Surrogate-model predictions

Compound  Theory  Ideal work of separation (W_sep) [J/m²]
Ta3Al2C(100)/HfSi(210)  surrogate r2SCAN+rVV10  3.31
CrB4(101)/MnGa(001)  surrogate r2SCAN+rVV10  4.04